Within ML-DFT-r2SCAN, a neutral N vacancy defect (Vac_N) in ZrSr₄N₄ [P-1] (N-rich conditions) is found to have an E_f of 2.6 eV.
Within ML-DFT-HSE06, a neutral O vacancy defect (Vac_O) in AlInAg₂O₄ [Pc] (O-rich conditions) is found to have an E_f of 3.1 eV.
Within ML-DFT-r2SCAN, a neutral Li vacancy in LaLi2P4 [Fddd] (Li-rich) is found to have an E_f of 2.0 eV.
A neutral C vacancy defect (Vac_C) in Sc₄C₃O [R-3m] (C-rich conditions) was studied in ML-DFT-r2SCAN, where its E_f equals 0.0 eV.